# Learned estimates of DFT results for real and hypothetical materials (not first-principles results)

titanium disulfide/ML platinum disulfide / ML-r2SCAN+rVV10 / work per unit area to rigidly separate the interface: 0.3 J m⁻²